Estimated by a model fitted to DFT

compound, space group, system, method, remark, result
HfO2 (hafnium oxide), "Pca2_1, no. 29", B_Hf–H_i pair, estimated DFT-HSE06, shallow levels aren't counted, trap depth Ec − Et (2+/+) 5.37 eV
β-Si3N4, -, In_Si–Sn_Si pair, surrogate DFT-HSE06, shallow levels aren't counted, trap depth Ec − Et (-/3-) 1.18 eV
C, "Fd-3m, no. 227", S_C–Cr_i pair, ML-DFT-HSE06, shallow levels aren't counted, trap depth Ec − Et (0/-) 0.5 eV
4H-SiC, "P6_3mc, no. 186", B_Si–Ga_C pair, ML-DFT-HSE06, shallow levels aren't counted, trap depth Ec − Et (0/-) 1.76 eV
beta-Ga2O3, -, Fe_i–Na_i pair, estimated DFT-HSE06, shallow levels aren't counted, trap depth Ec − Et (2+/+) 0.85 eV
hexagonal BN, -, As_B–W_B pair, surrogate DFT-HSE06, shallow levels aren't counted, trap depth Ec − Et (0/-) 1.11 eV
InGaZnO4 (indium gallium zinc oxide), "P2/m, no. 10", "Ca_Ga–Sc_In pair, an ordered alloy", surrogate DFT-HSE06, shallow levels aren't counted, trap depth Ec − Et (+/0) 2.74 eV
alpha-CaF2, -, C_F–C_i pair, ML-estimated DFT-HSE06, shallow levels aren't counted, trap depth Ec − Et (4+/3+) 6.3 eV
zinc-blende GaP, -, In_Ga–Na_Ga pair, estimated DFT-HSE06, shallow levels aren't counted, trap depth Ec − Et (-/2-) 1.65 eV
zinc-blende GaAs, -, F_As–Mn_Ga pair, estimated DFT-HSE06, shallow levels aren't counted, trap depth Ec − Et (0/-) 0.31 eV
wurtzite AlN, -, Ge_Al–Re_Al pair, surrogate DFT-HSE06, shallow levels aren't counted, trap depth Ec − Et (-/2-) 0.53 eV